Properties predicted by machine learning for known or invented materials:

Calculations on a LaSi/AlN(10-10) Schottky junction with ML-r2SCAN with HSE06 band edges (remark: this method failed a lab check) yield an n-type SBH of 2.43 eV.